Surrogate-model predictions

## bixbyite In$_{2}$O$_{3}$ (space group Ia$\bar{3}$, cubic), carbon at the indium position neighboring iron at the indium position
ML-predicted HSE06 results
binding energy ((C$_{\mathrm{In}}$-Fe$_{\mathrm{In}}$)$^{+}$ from C$_{\mathrm{In}}^{+}$ + Fe$_{\mathrm{In}}^{0}$, > 0 is attractive): 0.28 eV

## 4H-CSi (space group P6$_{3}$mc, hexagonal), gold at the silicon position neighboring antisite silicon on the carbon sublattice
surrogate HSE06 results
binding energy (neutral defects, > 0 is attractive): 1.68 eV

## wurtzite GaN, carbon at the nitrogen position neighboring hafnium at the gallium position
ML-HSE06 results
binding energy (neutral defects, > 0 is attractive): 2.91 eV

## monoclinic HfO$_{2}$, copper at an interstitial site neighboring copper at an interstitial site
ML-HSE06 results
binding energy ((Cu$_{\mathrm{i}}$-Cu$_{\mathrm{i}}$)$^{2-}$ from Cu$_{\mathrm{i}}^{-}$ + Cu$_{\mathrm{i}}^{-}$, > 0 is attractive): 0.46 eV

## monoclinic GaInO$_{4}$Zn (space group P2/m, monoclinic), iron at the gallium position neighboring scandium at the indium position, chemically ordered alloy
estimated HSE06 results
binding energy (neutral defects, > 0 is attractive): 0.03 eV

## monoclinic O$_{2}$Zr (space group P2$_{1}$/c, monoclinic), tin at the zirconium position neighboring beryllium at an interstitial site
ML-HSE06 results
binding energy ((Sn$_{\mathrm{Zr}}$-Be$_{\mathrm{i}}$)$^{2-}$ from Sn$_{\mathrm{Zr}}^{2-}$ + Be$_{\mathrm{i}}^{0}$, > 0 is attractive): 0.48 eV

## rutile SnO2 (space group P42/mnm), F on O's site next to Sc on Sn's site
ML-HSE06 results
binding energy ((F$_{\mathrm{O}}$-Sc$_{\mathrm{Sn}}$)$^{2+}$ from F$_{\mathrm{O}}^{+}$ + Sc$_{\mathrm{Sn}}^{+}$, > 0 is attractive): 0.27 eV

## low quartz (O$_{2}$Si), carbon at the oxygen position neighboring iron at an interstitial site
estimated HSE06 results
binding energy (Fermi energy at the conduction band edge, > 0 is attractive): 0.86 eV

## B1 MgO, tin at the magnesium position neighboring fluorine at an interstitial site
ML-predicted HSE06 results
binding energy ((Sn$_{\mathrm{Mg}}$-F$_{\mathrm{i}}$)$^{2+}$ from Sn$_{\mathrm{Mg}}^{2+}$ + F$_{\mathrm{i}}^{0}$, > 0 is attractive): -0.01 eV

## cubic BAs (space group F-43m), P on B's site next to interstitial Mn
ML-predicted HSE06 results
binding energy ((P$_{\mathrm{B}}$-Mn$_{\mathrm{i}}$)$^{3+}$ from P$_{\mathrm{B}}^{2+}$ + Mn$_{\mathrm{i}}^{+}$, > 0 is attractive): -1.03 eV

## beta-N$_{4}$Si$_{3}$ (space group P6$_{3}$/m, hexagonal), barium at the silicon position neighboring antisite silicon on the nitrogen sublattice
ML-predicted HSE06 results
binding energy (neutral defects, > 0 is attractive): 5.11 eV

## zinc-blende GaAs (space group F-43m), C on As's site next to Re on Ga's site
surrogate HSE06 results
binding energy (Fermi energy at the conduction band edge, > 0 is attractive): -0.13 eV